According to ML-r²SCAN+rVV10, the ScAs(100)/GaAs(100) interface, coincidence cell 2 (remark: this method failed a lab check) has an interface separation energy of 1.10 J/m^2. At the ML-r²SCAN+rVV10 level, the GdGaO₃(110)/BaZnF₄(110) interface (remark: this method failed a lab check) shows an interface separation energy of 1.69 J/m^2. According to ML-r²SCAN+rVV10, the CuAu(001)/LiTaO₃(112̄0) interface (remark: this method failed a lab check) has an interface separation energy of 1.39 J/m^2. At the ML-r²SCAN+rVV10 level, the RbLaSe₂(101̄4)/HgSiN₂(100) (I4̄2d) interface, coincidence cell 2 (remark: this method failed a lab check) shows an interface separation energy of 1.17 J/m^2. At the ML-r²SCAN+rVV10 level, the Pb₂OClF(010)/FeNi(001) interface (remark: this method failed a lab check) shows an interface separation energy of 1.13 J/m^2. According to ML-r²SCAN+rVV10, the Al(111)/monoclinic HfZrO₄(001) [ferroelectric hafnia (100)] interface (remark: this method failed a lab check) has an interface separation energy of 1.33 J/m^2. At the ML-r²SCAN+rVV10 level, the rhombohedral Al₂O₃(011̄2)/Cu₂ZnSiTe₄(110) interface (remark: this method failed a lab check) shows an interface separation energy of 0.55 J/m^2. According to ML-r²SCAN+rVV10, the YCuS₂(100)/Ti₂AlC(0001) interface (remark: this method failed a lab check) has an interface separation energy of 2.68 J/m^2. At the ML-r²SCAN+rVV10 level, the MgGeAs₂(110)/cubic C(111) interface (remark: this method failed a lab check) shows an interface separation energy of 3.22 J/m^2. According to ML-r²SCAN+rVV10, the CuCl(110)/HfSe₂(0001) interface (remark: this method failed a lab check) has an interface separation energy of 0.22 J/m^2. According to ML-r²SCAN+rVV10, the MoP(101̄0)/polar orthorhombic ZrO₂(110) interface, coincidence cell 2 (remark: this method failed a lab check) has an interface separation energy of 1.24 J/m^2. According to ML-r²SCAN+rVV10, the BaTiF₆(101̄0)/cubic CdS(110) interface, coincidence cell 3 (remark: this method failed a lab check) has an interface separation energy of 0.32 J/m^2. At the ML-r²SCAN+rVV10 level, the MoN(101̄0)/NdSb(100) interface (remark: this method failed a lab check) shows an interface separation energy of 1.73 J/m^2. According to ML-r²SCAN+rVV10, the V₃Sb(100)/CuAl(001) interface, coincidence cell 4 (remark: this method failed a lab check) has an interface separation energy of 3.56 J/m^2. According to ML-r²SCAN+rVV10, the TiW(100) [bcc (100)]/LiF(100) interface, coincidence cell 2 (remark: this method failed a lab check) has an interface separation energy of 0.48 J/m^2. According to ML-r²SCAN+rVV10, the TlAlF₄(001)/GaAs(100) interface (remark: this method failed a lab check) has an interface separation energy of 0.32 J/m^2.